Neither calculated nor measured, every value below is a machine-learned model's estimate of what the named method would find. Some random noise has been added.

Within surrogate r2SCAN+rVV10, the relaxed work of separation (impurity left on the energetically preferred surface) for Au(111) on Ta-terminated Ta₂N(101̄1) (ε-Fe2N structure) with 2.8 O atoms per square nanometre trapped beneath the film (remark: this method has passed no lab check, and failed one on pairs that react) comes to 2.5 J m-2.
For a system consisting of Ni(001) on HfO₂(001) (baddeleyite structure) with an amount of Al equivalent to 0.67 ML between them (remark: this method failed a lab check: a work of adhesion's change between two substrates), the surrogate r2SCAN+rVV10 relaxed work of separation (cost per unit area of detaching the film, with the impurity on the more favourable face) is 2.10 J m-2.
The entry for Cd(0001) on V-terminated VB₂(0001) (aluminium diboride structure) with 7.4 atoms of B per square nanometre between them (remark: this method has passed no lab check, and failed one on pairs that react) records the surrogate r2SCAN+rVV10 work of separation (relaxed, with the impurity staying on whichever surface gives the lower energy) as 1.9 J m-2.
For the relaxed work of separation (impurity left on the energetically preferred surface) of a film of Os(0001) on MoN(101̄0) (δ-MoN structure) with 11.6 atoms of O per square nanometre at the interface (remark: not checked against measurements), surrogate r2SCAN meta-GGA yields 0.9 J m-2.
In the surrogate r2SCAN meta-GGA description of Tl(0001) on B-terminated TaB₂(0001) (aluminium diboride structure) with 1.29 ML of Cl between them (remark: not checked against measurements), the work of separation is 0.02 J m-2.
In this work, the work of separation for the Mg(0001)/Ti-terminated Ti₂AlN(0001) (211 MAX structure) interface after the addition of 9.1 atoms/nm² of N (remark: this method has passed no lab check, and failed one on pairs that react) at the surrogate r2SCAN+rVV10 level is 2.8 J m-2.
Our surrogate r2SCAN meta-GGA estimate of the work of adhesion (energy per area to part the interface into relaxed surfaces, leaving the impurity where the energy is lower) for the Ir(111)/B-terminated TiB₂(0001) (aluminium diboride structure) interface after the addition of an amount of B equivalent to 2/3 ML (remark: not checked against measurements) is 3.3 J m-2.
Property: relaxed adhesion energy (work per area to split the interface, minimized over which surface keeps the impurity); system: the interface between Pt(001) and PtCoO₂(112̄0) (delafossite structure) containing an amount of S equivalent to 0.55 ML (remark: not checked against measurements); surrogate r2SCAN meta-GGA value: about 1.22 J m-2.
Our surrogate r2SCAN+rVV10 estimate of the interfacial work of separation for ScPO₄(100) (zircon structure) covered first with 11.8 atoms of S per square nanometre and then with Co(0001) (remark: this method failed a lab check: a work of adhesion's change between two substrates) is about 0.6 J m-2.
Going by surrogate r2SCAN meta-GGA, the relaxed adhesion energy (work per area to split the interface, minimized over which surface keeps the impurity) for a layer of Sn(100) on a substrate of Si-terminated Ti₃SiC₂(0001) (312 MAX structure) with 2.1e14 atoms/cm² of Al sandwiched between them (remark: not checked against measurements) should be 0.8 J m-2.
Estimated work of separation after relaxation for Mg(0001) on ZrC(001) (rock salt structure) with 1.3e15 C atoms per square centimetre trapped beneath the film (remark: this method has passed no lab check, and failed one on pairs that react) (surrogate r2SCAN+rVV10): about 1.08 J m-2.
Method: surrogate r2SCAN+rVV10; property: work of adhesion (energy per area to part the interface into relaxed surfaces, leaving the impurity where the energy is lower); structure: Al₃Sc(111) bonded to PtCoO₂(011̄2) (delafossite structure) with 1.1e15 atoms/cm² of O in between (remark: this method has passed no lab check, and failed one on pairs that react); value: 2.0 J m-2.
The surrogate r2SCAN+rVV10 number for the relaxed separation energy per unit area of Sn(100) in contact with B-terminated ScB₂(0001) (aluminium diboride structure) across an interface containing F at an areal density of 5.4 nm^-2 (remark: this method has passed no lab check, and failed one on pairs that react) is 1.19 J m-2.
Checked the surrogate r2SCAN meta-GGA relaxed separation work for Cr(110) in contact with HfO₂(111) (baddeleyite structure) across an interface containing an amount of C equivalent to 0.25 ML (remark: not checked against measurements) and got 1.28 J m-2.
The short answer is that the surrogate r2SCAN+rVV10 relaxed separation work (lower of the values for leaving the impurity on the film or on the substrate) for the Ag(111)/OsO₂(101) (rutile structure) stack with a sheet density of 2.0e14 H atoms per cm² between the layers (remark: this method has passed no lab check, and failed one on pairs that react) is about 1.12 J m-2.
Modelling a layer of In(101) on a substrate of Al-terminated LiAlO₂(101) (γ-LiAlO2 structure) with Cl at an areal density of 13.2 nm^-2 sandwiched between them (remark: this method failed a lab check: a work of adhesion's change between two substrates) with surrogate r2SCAN+rVV10, one finds that the separation energy per unit area (after relaxation, impurity kept on the side that minimizes the energy) is 1.2 J m-2.
In the surrogate r2SCAN meta-GGA description of the Rh(111)/Li₂O(111) (antifluorite structure) junction incorporating N at 8.6 atoms per nm² (remark: not checked against measurements), the relaxed work of separation is 0.37 J m-2.
Estimated interfacial work of separation (both surfaces relaxed, impurity retained by the one that binds it more strongly) for Cu(111) deposited over Si at 9.4 atoms per nm² on LaGaO₃(100) (orthorhombic perovskite structure) (remark: this method failed a lab check: a work of adhesion's change between two substrates) (surrogate r2SCAN+rVV10): 1.49 J m-2.
